Estimates, from a fitted model

For each compound: ML-estimated Debye temperature Θ_D [kelvin]; ML-estimated bulk modulus B [gigapascals]; ML-estimated formation enthalpy [eV/atom]; ML-estimated volume per atom [Å³ per atom]
La6Sn2Pd15Au15 | 210 120 -0.61 18.97
RbCl3 | 149 10 -1.16 29.8
EuAu | 149 48 -0.84 27.5
RbCuHfTe3 | 153 29 -0.89 30.0
V2ZnH4O8 | 427 54 -1.76 10.13
CeCrSb3 | 213 77 -0.62 24.8
BiSnSe3 (R-3) | 180 41 -0.38 28.2
CsNdCdSe3 | 163 24 -1.56 32.2
ZrV2Ga6FeS9 | 325 69 -1.01 19.27
PdRh2As2 | 293 170 -0.51 15.11
Zr5MoC6 | 677 230 -0.89 12.47
Ga5Fe2 | 392 110 -0.19 15.24
Sr2GeS4 | 255 39 -1.64 25.3
Ho4.09RhMg0.91 | 198 60 -0.43 26.2
Au2In4Lu (Pnma) | 201 90 -0.44 21.6
MnFeSiAg | 322 120 -0.10 13.58